Estimates for ideal, clean interfaces

When P42/mnm IrO2(100) on Pnma NdRhO3(100) is calculated with estimated r2SCAN+rVV10 (remark: this method failed a lab check: work of separation), the work of separation per unit area is 3.3 J m-2.

When Ba$_{2}$ZrO$_{4}$(001)/NaMgAs(101) is calculated with estimated r2SCAN+rVV10, the work of separation per unit area is 1.4 J m-2.